Machine-learning estimates, not calculations

- α-Al2O3 (R-3c), Al on O's site next to interstitial vanadium (V, which isn't a vacancy): ML-estimated HSE06 (remark: shallow levels aren't counted) transition level above valence band (+5/+4) 2.65 eV
- monoclinic HfO2, Y_Hf-N_i complex: ML-estimated HSE06 (remark: shallow levels aren't counted) location of ε(-2/-4) above the valence band edge 3.91 eV
- 4H-SiC, Si_C-Li_i complex: estimated HSE06 (remark: shallow levels aren't counted) +1/-1 level, VBM-referenced 3.02 eV